Ga and Ti on each other's sites in tetragonal Ga4MnTi (P4/mmm, No. 123) (charge: 0) was studied in ML-r2SCAN, where its energy required to interchange two atoms on nearby lattice sites equals 1.5 eV.